Surrogate-model predictions for real and hypothetical materials

ML-DFT (r2SCAN) run on KScAs2S6 [Fdd2, #43] (remark: without LO-TO splitting) finished: highest phonon wavenumber at q = 0 (without LO–TO splitting) = 446 cm^-1
ML-DFT (r2SCAN) run on a-HfO2–Pt3Au interface (remark: a learned potential made the glass; this method failed a lab check) finished: effective work function = 5.08 eV
ML-r2SCAN+rVV10 run on 1L-ZrSe3 in contact with Co(0001) finished: unrelaxed separation energy per unit area = 1.86 J/m²
ML-DFT (r2SCAN) run on BaLaZnGa [I4/mmm, #139] finished: ΔEf = -0.36 eV atom⁻¹
ML-DFT (r2SCAN) run on a-HfO2–Ta3Cu interface, interfacial oxygen 2 nm⁻² (remark: a learned potential made the glass) finished: unrelaxed interfacial separation energy per unit area = 3.25 J/m²
ML-DFT (r2SCAN) run on MgAl8 [I4/mmm, #139] finished: electrical resistivity at 300 K = 3.99 μΩ cm
ML-HSE06 + SOC run on junction between Al0.5In0.5As and In0.125Ga0.875As0.8125Sb0.1875, coherently strained to (001)-oriented In0.75Al0.25P (remark: this method failed a lab check) finished: CBO (In0.125Ga0.875As0.8125Sb0.1875 − In0.5Al0.5As) = -0.29 eV
ML-DFT (r2SCAN) run on Ta5V15Mo4C10(01-15) surface [R-3m, #166] finished: surface formation energy = 2.99 J/m²
ML-DFT (r2SCAN) run on CaSi3(100) surface [I4/mmm, #139] finished: work function φ = 3.80 eV
ML-DFT (r2SCAN) run on Mg [I4/mmm, #139], Cu at infinite dilution finished: heat of solution with respect to the pure elemental solute = 0.32 eV
ML-r2SCAN+rVV10 run on Ti(0001) on SiC(110) (zinc blende structure) (remark: this method failed a lab check) finished: separation work = 4.58 J/m²
ML-DFT (r2SCAN) run on HfLa2Sb [Pmmm, #47] finished: bulk modulus = 57 GPa
ML-r2SCAN+rVV10 with HSE06 band edges run on film of K(110) on LiCl(001) (rock salt type) finished: electron barrier height = 1.73 eV
ML-DFT (r2SCAN) run on Sc5RhGa4 [Fm-3m] finished: predicted band gap = 0.00 eV
ML-r2SCAN+U run on Ca3Ni3PdO8 [R-3m, #166] finished: predicted band gap = 1.92 eV
ML-r2SCAN+rVV10 run on a-Sc0.61Ga0.27La0.12O1.5 (remark: a learned potential made the glass) finished: E = 120 GPa
ML-DFT (r2SCAN) run on TiVGeC(10-12) surface [P-3m1, #164] finished: work function φ = 3.69 eV
ML-DFT (r2SCAN) run on Ca7Cl2F12 [P-6, #174], for T = 300 K finished: isotopically pure lattice thermal conductivity = 1.93 W/(m K)
ML-r2SCAN with HSE06 band edges run on InP(110)–V3Pd interface (remark: this method failed a lab check) finished: electron barrier height = 0.34 eV
ML-r2SCAN+rVV10 run on film of Co(0001) on YTaO4(−111) (M′-fergusonite type) (remark: this method failed a lab check) finished: separation work = 1.13 J/m²
ML-HSE06+D3 run on CsK2RbS2 [Pnma, #62], neutral Va_{S} defect, S-rich regime finished: E_form = 4.55 eV
ML-r2SCAN with HSE06's shift run on amorphous B51Si39Li10 oxide (remark: a learned potential made the glass; this method failed a lab check) finished: predicted Tauc gap = 7.82 eV
ML-r2SCAN+rVV10 with HSE06 band edges run on In(101) on Ga2O3(100) (β-gallia structure) finished: electron barrier height = 0.29 eV
ML-r2SCAN+rVV10 run on NiZn8Ga7Sb16 [Fmm2, #42] finished: predicted band gap = 0.00 eV